Predictions of a model fitted to DFT for known or invented materials.

c-BN(110) covered by Pd2Ge by ML-r2SCAN with HSE06 band edges (remark: this method failed a lab check) => φBn 2.6 eV
F-terminated diamond(110) covered by ErAu2 by ML-r2SCAN with HSE06 band edges (remark: this method failed a lab check; 4f levels left out) => φBn 0.5 eV